* monolayer MoSi2N4 on Al(110): ML-r2SCAN+rVV10 work per unit area to rigidly separate the interface 0.28 J m⁻²
* mullite-type Al4Bi2O9, Cl_O defect, optimal growth conditions for forming the defect: ML-r2SCAN with HSE06 band edges (remark: further charges may be stable) energy of defect formation with the Fermi level at the gap centre 1.84 eV
* glassy Si0.6Ca0.28Al0.09Ta0.03O1.69: an ML model of a learned potential mass density 2.85 g/cm3
* Ba3Cd2TeSe3S in P1: ML-r2SCAN and r2SCAN+rVV10 static dielectric constant ε_0 13.7
* amorphous Al2O3 in contact with Ga2AsSb: ML-r2SCAN with hybrid band edges (remark: a learned potential made the glass; this method failed a lab check) conduction band offset (barrier for electrons) 2.62 eV
* Pb0.5Sr0.5TiO3/KSb0.75Ta0.25O3 heterostructure, pseudomorphic on Ba0.5Pb0.5TiO3(001): an ML model of a dielectric-dependent hybrid + SOC (remark: this method failed a lab check) VBO (first layer relative to the second layer) 1.59 eV
* YInP2O8 in P4mm: ML-r2SCAN+rVV10 m_e* 0.52 m0
* C5H6N2OS in P21/c: ML-r2SCAN and r2SCAN+rVV10 optical permittivity ε_opt 3.13
* TaNB in Pmma, (2 1 1) surface plane: ML-r2SCAN+rVV10 work function 4.23 eV
* Ta2GdO6F in Imma, (1 1 0) surface plane: ML-DFT-r2SCAN E_vac − E_VBM 7.39 eV
* glassy Sb0.28Te0.24Se0.48: ML-r2SCAN+D3 (remark: a learned potential made the glass) energy of formation -0.07 eV/atom
* Co4Zn2Ag2Y3 in Immm: ML-DFT-r2SCAN room-temperature resistivity 47 μΩ·cm